## AgLiBaSiS<sub>4</sub> (I-4), substitutional manganese on the lithium site (Mn<sub>Li</sub>)
ML-r2SCAN with HSE06 band edges results
remark: further charges may be stable
(+1/0) level relative to the valence band maximum: 2.5 eV

## CaMg<sub>2</sub>As<sub>2</sub> (P-3m1), substitutional lanthanum on the calcium site (La<sub>Ca</sub>)
ML-r2SCAN with HSE06 band edges results
remark: further charges may be stable
(+1/0) level relative to the valence band maximum: 1.9 eV

## V<sub>2</sub>Ru<sub>3</sub>Ga (P4/mmm)
ML-r²SCAN results
bare plasma frequency ω<sub>pl</sub>: 3.7 eV

## Ba<sub>24</sub>MnMo<sub>7</sub>O<sub>48</sub> (P1), (100) face
ML-r²SCAN results
surface formation energy: 0.6 J/m²

## La0.5Bi0.5ScO3/CaHfO3 on SrSnO3(001)
an ML model of a dielectric-dependent hybrid + spin-orbit coupling results
remark: this method failed a lab check
VBO (first layer relative to the second layer): 1.1 eV

## amorphous (Ta<sub>2</sub>O<sub>5</sub>)<sub>0.71</sub>(B<sub>2</sub>O<sub>3</sub>)<sub>0.29</sub>
ML-r2SCAN+rVV10 results
remark: a learned potential made the glass
E-modulus: 80 GPa

## W(110)/Mo-ended Mo<sub>3</sub>Si(110) interface
ML-r2SCAN+rVV10 results
remark: this method failed a lab check
interface separation energy: 5.2 J/m²

## Ba<sub>6</sub>GeN<sub>2</sub>S (Pmn2<sub>1</sub>), temperature: 300
ML-r²SCAN results
κ<sub>L</sub> (avg., isotopically pure, 300 K, r2SCAN-BTE): 0.8 W/(m K)

## Be7ZnSn8Sb16 (I-4), neutral Zn vacancy, Zn-rich
ML-r²SCAN results
E<sub>f</sub>: 1.7 eV

## Bi(0001)/HfGeO<sub>4</sub>(112) interface
ML-r2SCAN+rVV10 with HSE06 band edges results
n-type barrier height: 2.9 eV

## TlIn<sub>3</sub>S<sub>2</sub>I<sub>6</sub> (P-1), (101) face
ML-r2SCAN+rVV10 results
surface formation energy: 0.2 J/m²

## niobium dihydride (P6<sub>2</sub>22)
ML-r²SCAN results
direction-averaged coefficient of linear thermal expansion (CLTE) at 300 K: 8 ppm/K

## a-Nd<sub>0.6</sub>Y<sub>0.4</sub>O<sub>1.5</sub> on 4H-SiC
ML-r2SCAN with hybrid band edges results
remark: a learned potential made the glass; this method failed a lab check; 4f levels left out
CBO (insulator relative to the semiconductor): -0.2 eV

## amorphous Au76Sc24 oxide
ML-r2SCAN+rVV10 results
remark: a learned potential made the glass
energy of formation: -1.4 eV atom⁻¹

## Ta2Ir4PdC (P4/mmm)
ML-r²SCAN results
shear modulus: 140 GPa

## Zn<sub>5</sub>Si<sub>3</sub> (R-3m), (0001) face
ML-r²SCAN results
surface formation energy: 0.5 J/m²